Machine-learning estimates, not calculations

| Formula | Method | Remark | Interfacial work of separation [J m-2] |
|---|---|---|---|
| ThNi$_{2}$ (0001) (P6/mmm)/RuIn$_{3}$ (101) (P4$_{2}$/mnm) interface | ML-predicted r2SCAN+rVV10 | this method failed a lab check: work of separation | 3.12 |
| Ti$_{2}$C (110) (Fd-3m)/SiC (110) (F-43m) interface | ML-predicted r2SCAN+rVV10 | this method failed a lab check: work of separation | 5.03 |
| Hf$_{2}$Ge (211) (I4/mcm)/YGa$_{2}$ (11-20) (P6/mmm) interface | ML-predicted r2SCAN+rVV10 | - | 2.8 |
| Sr$_{3}$Ti$_{2}$O$_{7}$ (001) (I4/mmm)/NdAlO$_{3}$ (01-12) (R-3c) interface | ML-predicted r2SCAN+rVV10 | - | 1.36 |
| P63/mmc Sr(10-10) on C2/m TaAs2(10-1) | ML-predicted r2SCAN+rVV10 | - | 2.17 |
| RuAl(110) on TaN(110) (rock salt structure) | ML-predicted r2SCAN+rVV10 | this method has passed no lab check, and failed one on pairs that react | 4.24 |
| RuB$_{2}$ (100) (Pmmn)/HoTl (110) (Pm-3m) interface | ML-predicted r2SCAN+rVV10 | - | 2.87 |
| VNi$_{3}$ (112) (I4/mmm)/Co (100) (Fm-3m) interface | ML-predicted r2SCAN+rVV10 | - | 4.84 |